These calculated values have been blurred a little, so none is exact

- diamond cubic Si (Fd-3m), Sb on Si's site next to a vacancy of Si: approximate HSE06 hybrid DFT (remark: the host may rearrange around v_Si(-2)) binding energy of the complex for Fermi level at the conduction band minimum (energy released on pairing) 1.4 eV